cubic TiN (100) grown on orthorhombic YAlO3 (100)
functional: ML-r2SCAN+rVV10
remark: this method failed a lab check
work of separation: 1.35 J/m²

tetragonal La2O2Te (101) grown on cubic HoTl (110), coincidence cell 2
functional: ML-r2SCAN+rVV10
remark: this method failed a lab check
work of separation: 1.02 J/m²

Pmmn Cu3Ge(100) on Im-3m W(111)
functional: ML-r2SCAN+rVV10
remark: this method failed a lab check
work of separation: 3.66 J/m²

Pbam Y4C5(010) on P63/mmc Tc(0001)
functional: ML-r2SCAN+rVV10
remark: this method failed a lab check
work of separation: 3.16 J/m²

cubic RhSi (100) grown on rhombohedral LaAlO3 (10-14)
functional: ML-r2SCAN+rVV10
remark: this method failed a lab check
work of separation: 1.29 J/m²

Pnnm OsAs2(010) on P63/mmc Mg(0001), fit 2
functional: ML-r2SCAN+rVV10
remark: this method failed a lab check
work of separation: 1.82 J/m²

monoclinic Ga2O3 (100) grown on monoclinic Bi2Se3O10 (110)
functional: ML-r2SCAN+rVV10
remark: this method failed a lab check
work of separation: 0.48 J/m²

Fm-3m ZrN(100) on P-4m2 Ga2AsP(001) [zincblende (100)]
functional: ML-r2SCAN+rVV10
remark: this method failed a lab check
work of separation: 1.48 J/m²

cubic Cu (111) grown on cubic AlAs (111)B, coincidence cell 2
functional: ML-r2SCAN+rVV10
remark: this method failed a lab check
work of separation: 1.90 J/m²

cubic PbSe (100) grown on cubic Ge (110)
functional: ML-r2SCAN+rVV10
remark: this method failed a lab check
work of separation: 0.76 J/m²

I4/mmm Ba4Sb2O(001) on P63/mmc SrAgP(10-14)
functional: ML-r2SCAN+rVV10
remark: this method failed a lab check
work of separation: 0.85 J/m²

tetragonal TiSb2 (110) grown on TiSi2 (111) [Fddd], coincidence cell 2
functional: ML-r2SCAN+rVV10
remark: this method failed a lab check
work of separation: 1.89 J/m²

P63/mmc Ru(10-10) on P212121 GeF2(100)
functional: ML-r2SCAN+rVV10
remark: this method failed a lab check
work of separation: 1.39 J/m²

P63/m Nb3Te4(10-10) on Pnma Cs2S(001)
functional: ML-r2SCAN+rVV10
remark: this method failed a lab check
work of separation: 0.73 J/m²

Fm-3m Al(110) on Fd-3m ZnGa2O4(100)
functional: ML-r2SCAN+rVV10
remark: this method failed a lab check
work of separation: 2.62 J/m²

cubic Pt (111) grown on monoclinic Y2SiO5 (20-1)
functional: ML-r2SCAN+rVV10
remark: this method failed a lab check
work of separation: 1.23 J/m²